CaNb2O4(010) on a Zr5Ge3(10-10) substrate was studied in ML-r2SCAN+rVV10 (remark: this method failed a lab check), where its separation work equals 1.81 J m-2. Within ML-r2SCAN+rVV10, CHS3 (space group P21) is found to have a modulus of rigidity of 6.4 GPa. Within ML-r2SCAN+rVV10 with HSE06 band edges, a ZnV2O6(001)/ZnIn2Te4(100) stack is found to have a valence band offset E_v(ZnV2O6) − E_v(ZnIn2Te4) of -1.91 eV. amorphous S62Zn30Ge8 oxide was studied in ML-r2SCAN+rVV10 (remark: a learned potential made the glass), where its formation energy per atom equals -1.81 eV atom⁻¹. Within ML-DFT (r2SCAN), Zr3SiPtAuAl3 (space group P-6) is found to have an E_form of -0.89 eV atom⁻¹. La2B4Sb3O15F3 (space group P-1) was studied in ML-hybrid DFT (HSE06), where its high-frequency dielectric constant ε_∞ equals 3.11. Within an ML model of an optimally tuned hybrid with spin-orbit coupling, P1 Pt1 S4 Sb1 (space group C2/m) is found to have a predicted band gap of 1.59 eV. Nb3In in contact with Cd2SeTe(110) was studied in ML-r2SCAN with HSE06 band edges (remark: this method failed a lab check), where its E_c − E_F at the interface equals -0.18 eV. Within ML-r2SCAN+rVV10, LiCl(110) with an Ag(001) overlayer (remark: this method failed a lab check) is found to have an ideal work of separation (W_sep) of 0.46 J m-2. Within ML-HSE06 + SOC, a GaSb/In0.1875Ga0.8125As0.0625P0.125Sb0.8125 heterostructure (substrate: AlAs0.25Sb0.75(001)) (remark: this method failed a lab check) is found to have a conduction band offset E_c(In0.1875Ga0.8125As0.0625P0.125Sb0.8125) − E_c(GaSb) of -0.25 eV. Within ML-r2SCAN+rVV10, Ag3Sn(001) on a Ti2AlC(0001) substrate (remark: this method failed a lab check) is found to have a separation work of 3.32 J m-2. Within ML-r2SCAN with hybrid band edges, the a-Ba0.7Al0.3O1.15–GaN interface (remark: a learned potential made the glass; this method failed a lab check) is found to have a conduction band offset (Ba0.7Al0.3O1.15 relative to GaN) of 1.42 eV. Within ML-DFT (r2SCAN), the V3Ir/a-HfO2 interface (remark: a learned potential made the glass; this method failed a lab check) is found to have an EWF of 3.92 eV. Cu2 Ga2 Ge3 S4 Sb4 (space group P-4) was studied in ML-hybrid DFT (HSE06), where its E_form equals -0.26 eV atom⁻¹. Within ML-r2SCAN+rVV10, C12H16B6O10 (space group P-1) is found to have a m_h* of 5.8 m0. Magnesium on the sulfur site in Cu2 Mg11 S12 (space group R-3m) was studied in ML-DD-RSH-CAM (remark: further charges may be stable), where its acceptor ionization energy (−/0) equals 3.13 eV. V3Sb in contact with AlN(0001) was studied in ML-r2SCAN with HSE06 band edges (remark: this method failed a lab check), where its E_c − E_F at the interface equals 2.23 eV. Within ML-DFT (r2SCAN), the (001) Au11 P2 Zr3 surface (space group Pmmn) is found to have a workfunction of 4.88 eV. O on F's site in BaSb2F12 (space group P-1) (in the growth that favours it most) was studied in ML-r2SCAN+rVV10 with HSE06 band edges (remark: further charges may be stable), where its formation energy with the Fermi level at midgap equals 1.99 eV. Ni4 Si2 Zr1 (space group Pbcn) was studied in ML-DFT (r2SCAN), where its bulk resistivity at room temperature equals 46.1 μΩ cm. Within ML-DFT (r2SCAN), Ge9 Nb2 Pd14 Sr6 Zn3 (space group P-4m2) is found to have a modulus of rigidity of 30.5 GPa. amorphous Y83Ta17 oxide was studied in ML-r2SCAN+rVV10 (remark: a learned potential made the glass), where its density equals 5.84 g/cm^3. Au2 O9 Y4 (space group Pbcn) was studied in ML-DFT (r2SCAN), where its low-frequency dielectric constant equals 14.1. Within ML-r2SCAN+rVV10, Ba3 Se5 Si1 (space group Pnma) is found to have a predicted band gap of 2.56 eV. Within ML-r2SCAN with HSE06 band edges, Se on As's site in Ga5As3Se3 (space group Pmm2) (in the growth that favours it most) (remark: further charges may be stable) is found to have a formation energy with the Fermi level at midgap of 0.49 eV. Al1 Ba1 Cu1 S7 Si2 (space group P21/c) was studied in ML-DD-r2SCANH with spin-orbit coupling, where its predicted band gap equals 4.08 eV. Amm2 BaTiO3(010) on P63/mmc WSe2(0001) was studied in ML-r2SCAN+rVV10 with HSE06 band edges, where its valence band offset E_v(BaTiO3) − E_v(WSe2) equals -2.00 eV. Ca2 Co1 O7 Sn2 (space group P-421m) was studied in ML-hybrid DFT (HSE06), where its high-frequency dielectric constant ε_∞ equals 3.44. Within ML-r2SCAN+rVV10, a-HfNaPSe (atomic ratio Hf:Na:P:Se = 31:8:11:50) (remark: a learned potential made the glass) is found to have a density of 7.32 g/cm^3. β-Al0.5Ga1.5O3/β-Al1.25Ga0.75O3 on β-Al0.75Ga1.25O3(010) was studied in an ML model of a dielectric-dependent hybrid + SOC (remark: this method failed a lab check), where its valence band offset E_v(β-Al0.5Ga1.5O3) − E_v(β-Al1.25Ga0.75O3) equals 0.14 eV. the a-Y0.6Dy0.4O1.5–4H-SiC interface was studied in ML-r2SCAN with hybrid band edges (remark: a learned potential made the glass; this method failed a lab check; 4f levels left out), where its conduction band offset (Y0.6Dy0.4O1.5 relative to 4H-SiC) equals -0.18 eV. Within ML-DFT (r2SCAN), Ga1 Ni3 Zn2 (space group P-3m1) is found to have a modulus of rigidity of 45.2 GPa.